Machine-learning estimates, not calculations

We ran ML-estimated r2SCAN+rVV10 on Na(110) deposited on MgAl2O4(001) (remark: this method failed a lab check: a work of adhesion's change between two substrates) and found that its ideal work of separation (W_sep) is 0.41 J/m2. We ran ML-estimated r2SCAN+rVV10 on Fm-3m Rh2P(111) on Pmmm KAuO2(011) (remark: this method failed a lab check: work of separation) and found that its separation work is 0.97 J/m2. We ran ML-estimated r2SCAN+rVV10 on a rhombohedral Al2O3(0001)/CaCd2Sb2(0001) junction and found that its separation work is 1.45 J/m2. When a ZrIr3(110)/Hf(10-11) junction is calculated with ML-estimated r2SCAN+rVV10, the separation work is 6.17 J/m2. We ran ML-estimated r2SCAN+rVV10 on a ZrB2(10-11)/WP2(010) junction and found that its separation work is 2.11 J/m2. When a LaGa2(0001)/OsP2(010) junction is calculated with ML-estimated r2SCAN+rVV10 (remark: this method failed a lab check: work of separation), the separation work is 2.56 J/m2. When a Sr2Nb5O9(001)/NdSe2(100) junction is calculated with ML-estimated r2SCAN+rVV10 (remark: this method failed a lab check: work of separation), the separation work is 1.4 J/m2. When a Pm(0001)/rhombohedral GeTe(11-20) junction is calculated with ML-estimated r2SCAN+rVV10 (remark: this method failed a lab check: work of separation), the separation work is 2.15 J/m2. We ran ML-estimated r2SCAN+rVV10 on a Be(10-10)/Ni(111) junction and found that its separation work is 4.54 J/m2. We ran ML-estimated r2SCAN+rVV10 on Cmcm CaAg(001) on P-6m2 ZrTe(10-10) and found that its separation work is 1.18 J/m2. We ran ML-estimated r2SCAN+rVV10 on P63/mmc PtSn(10-10) on Cmcm LaRh(111) and found that its separation work is 2.22 J/m2. We ran ML-estimated r2SCAN+rVV10 on a ScPt3(100)/AlInP2(100) [zincblende (110)] junction (remark: this method failed a lab check: work of separation) and found that its separation work is 3.02 J/m2. When a TiSe2(0001)/TiGe2(111) junction is calculated with ML-estimated r2SCAN+rVV10, the separation work is 0.5 J/m2. We ran ML-estimated r2SCAN+rVV10 on a ZnSnP2(100)/CoAsS(010) junction and found that its separation work is 1.04 J/m2. We ran ML-estimated r2SCAN+rVV10 on a HgIn(01-12)/CoSi2(111) junction and found that its separation work is 1.64 J/m2. We ran ML-estimated r2SCAN+rVV10 on a β-Co(100)/CdP2(100) junction (remark: this method failed a lab check: work of separation) and found that its separation work is 2.57 J/m2. When a BaPd(010)/ScPdSb(110) junction is calculated with ML-estimated r2SCAN+rVV10 (remark: this method failed a lab check: work of separation), the separation work is 1.31 J/m2. When Fm-3m Co(100) on P63mc CdS(11-20) is calculated with ML-estimated r2SCAN+rVV10 (remark: this method failed a lab check: work of separation), the separation work is 2.13 J/m2. We ran ML-estimated r2SCAN+rVV10 on P4/nmm InBi(001) on Pnma Pt2Ge3(201) and found that its separation work is 0.9 J/m2. We ran ML-estimated r2SCAN+rVV10 on Ba(110) on LaAlO3(10−14) (rhombohedral perovskite structure) (remark: this method failed a lab check: a work of adhesion's change between two substrates) and found that its ideal work of separation (W_sep) is 0.98 J/m2. We ran ML-estimated r2SCAN+rVV10 on Ca(111) deposited on AlF3(10−10) (remark: this method failed a lab check: a work of adhesion's change between two substrates) and found that its ideal work of separation (W_sep) is 1.76 J/m2. When a BiOBr(001)/SnF4(001) junction is calculated with ML-estimated r2SCAN+rVV10, the separation work is 0.23 J/m2. When P63/mmc V2GaC(0001) on Immm CsO(010) is calculated with ML-estimated r2SCAN+rVV10 (remark: this method failed a lab check: work of separation), the separation work is 2.07 J/m2. When a TmTl(110)/Tm(0001) junction is calculated with ML-estimated r2SCAN+rVV10, the separation work is 2.25 J/m2. We ran ML-estimated r2SCAN+rVV10 on a Cu2GeTe3(010)/Th3N4(0001) junction (remark: this method failed a lab check: work of separation) and found that its separation work is 0.85 J/m2. We ran ML-estimated r2SCAN+rVV10 on Pm-3m LaSn3(100) on P63mc MgTe(10-10) (remark: this method failed a lab check: work of separation) and found that its separation work is 0.72 J/m2. When Al3Sc(111) on WO2(100) (tugarinovite structure) is calculated with ML-estimated r2SCAN+rVV10 (remark: this method has passed no lab check, and failed one on pairs that react), the ideal work of separation (W_sep) is 2.19 J/m2. When a TiAl(110)/BaO(100) junction is calculated with ML-estimated r2SCAN+rVV10 (remark: this method failed a lab check: work of separation), the separation work is 1.68 J/m2. When I4/mcm Hf2Si(001) on Fm-3m Th(111) is calculated with ML-estimated r2SCAN+rVV10, the separation work is 2.93 J/m2. When a ThN(111)/Mo(100) junction is calculated with ML-estimated r2SCAN+rVV10, the separation work is 3.85 J/m2. We ran ML-estimated r2SCAN+rVV10 on an Al(111)/CuAlS2(110) junction (remark: this method failed a lab check: work of separation) and found that its separation work is 0.73 J/m2. We ran ML-estimated r2SCAN+rVV10 on a hexagonal Co(10-11)/rhombohedral Ga2O3(10-11) junction (remark: this method failed a lab check: work of separation) and found that its separation work is 2.2 J/m2.